Properties predicted by machine learning for possibly hypothetical materials.

Task: estimate the ML-r²SCAN with hybrid band edges result for amorphous Ti0.6Hf0.4O2 on GaP (remark: a learned potential made the glass; this method failed a lab check).
Answer: conduction band lineup (Ti₀.₆Hf₀.₄O₂ measured from GaP) 0.41 eV

Q: What does ML-r²SCAN with hybrid band edges give for amorphous Pr0.7Zr0.3O1N0.43 on 4H-SiC (remark: a learned potential made the glass; this method failed a lab check; 4f levels left out)?
A: The conduction band lineup (Pr₀.₇Zr₀.₃O₁N₀.₄₃ measured from 4H-SiC) is -0.19 eV.

Task: estimate the ML-r²SCAN with hybrid band edges result for the a-Mg₀.₆La₀.₄O₁.₂/Ge heterojunction (remark: a learned potential made the glass; this method failed a lab check).
Answer: conduction band lineup (Mg₀.₆La₀.₄O₁.₂ measured from Ge) 2.70 eV

Q: What does ML-r²SCAN with hybrid band edges give for the a-Si₀.₉B₀.₁O₁.₉₅/4H-SiC heterojunction (remark: a learned potential made the glass; this method failed a lab check)?
A: The conduction band lineup (Si₀.₉B₀.₁O₁.₉₅ measured from 4H-SiC) is 3.19 eV.

Task: estimate the ML-r²SCAN with hybrid band edges result for amorphous Hf0.8Dy0.2O1.9 on GaN (remark: a learned potential made the glass; this method failed a lab check; 4f levels left out).
Answer: conduction band lineup (Hf₀.₈Dy₀.₂O₁.₉ measured from GaN) 1.82 eV

Q: What does ML-r²SCAN with hybrid band edges give for the a-BO₁.₂₉N₀.₁₄/InGaAs₂ heterojunction (remark: a learned potential made the glass; this method failed a lab check)?
A: The conduction band lineup (B₁O₁.₂₉N₀.₁₄ measured from InGaAs₂) is 4.98 eV.

Q: What does ML-r²SCAN with hybrid band edges give for the a-Ti₀.₇La₀.₃O₁.₅₉N₀.₁₈/GaN heterojunction (remark: a learned potential made the glass; this method failed a lab check)?
A: The conduction band lineup (Ti₀.₇La₀.₃O₁.₅₉N₀.₁₈ measured from GaN) is 0.81 eV.

Task: estimate the ML-r²SCAN with hybrid band edges result for the a-Si₂Ga₂O₇/GaN heterojunction (remark: a learned potential made the glass; this method failed a lab check).
Answer: conduction band lineup (Si₂Ga₂O₇ measured from GaN) 2.03 eV